Machine-learning estimates (not calculations).

Formula & Symmetry & Case & Method & Remark & Result \\
\hline
LiAuSb & P63/mmc & (10-10) surface & ML-DFT-r2SCAN & - & surface energy per unit area 0.42 J/m^2 \\
hexagonal Re (rhenium) & #194 & dilute Mn solute & ML-DFT-r2SCAN & - & solution energy relative to the elemental solute 0.22 eV \\
triclinic CaH$_{10}$N$_{10}$O$_{8}$S$_{2}$ & #2 & - & ML-r2SCAN+rVV10 & - & valence-band hole effective mass 14.0 m₀ \\
orthorhombic Ge$_{3}$La$_{4}$Ni & #25 & - & ML-DFT-r2SCAN & - & direction-averaged coefficient of linear thermal expansion (CLTE) at 300 K 12.2 ppm/°C \\
non-crystalline C$_{12}$Co$_{29}$H$_{12}$Si$_{47}$ (density 2.765 g/cm³) & - & - & ML-r2SCAN+rVV10 & a learned potential made the glass & ΔE$_{f}$ 0.08 eV/atom \\
orthorhombic BC$_{3}$Y$_{3}$ & #63 & - & ML-DFT-PBEsol & - & bulk modulus B$_{0}$ 119 GPa \\
Ba5Ca3O & P4/mmm & (110) surface & ML-r2SCAN+rVV10 & - & surface energy per unit area 0.42 J/m^2 \\
triclinic C$_{16}$FMg$_{12}$NO$_{3}$ & #2 & - & ML-r2SCAN+rVV10 & - & valence-band hole effective mass 2.06 m₀ \\
tetragonal Hf$_{4}$Ru$_{5}$Sn & #123 & - & ML-DFT-r2SCAN & - & plasma frequency ω$_{p}$ 2.87 eV \\
monoclinic GeMn$_{2}$O$_{3}$ & #14 & - & ML-HSEsol & - & formation energy from the elements -1.67 eV/atom \\
HfSc/Al$_{2}$O$_{3}$ & - & - & ML-DFT-r2SCAN & a learned potential made the glass & unrelaxed W$_{ad}$ 4.22 J/m^2 \\
Im-3m Nb(110) on P21/m Bi2Al4S9(001) & - & - & ML-r2SCAN+rVV10 with HSE06 band edges & this method failed a lab check & n-type Schottky barrier height 0.59 eV \\
La4As3S & P-6m2 & - & ML-DFT-PBEsol & - & formation energy from the elements -1.75 eV/atom \\
YScO$_{3}$/Ba$_{0.5}$Pb$_{0.5}$SnO$_{3}$ interface, strained to GdScO$_{3}$ (001) & - & - & an ML model of a dielectric-dependent hybrid with spin–orbit coupling & this method failed a lab check & hole barrier from YScO$_{3}$ into Ba$_{0.5}$Pb$_{0.5}$SnO$_{3}$ 0.02 eV \\
La$_{4}$Ti$_{3}$O$_{12}$(10$\bar{1}$4) (R$\bar{3}$)/TbN(100) (Fm$\bar{3}$m) interface & - & - & ML-r2SCAN+rVV10 with HSE06 band edges & 4f levels left out & hole barrier from La$_{4}$Ti$_{3}$O$_{12}$ into TbN -2.70 eV \\
non-crystalline As$_{22}$Ge$_{19}$S$_{41}$Se$_{3}$Si$_{15}$ & - & - & ML-r2SCAN+D3 & a learned potential made the glass & formation energy E$_{f}$ -0.27 eV/atom \\